## Fr3SiF7 (space group Cm)
ML-DFT (r2SCAN) results
average electron effective mass: 0.44 m_0

## CsPbAs3F12 (space group No. 121)
ML-DFT (r2SCAN) results
average electron effective mass: 2.28 m_0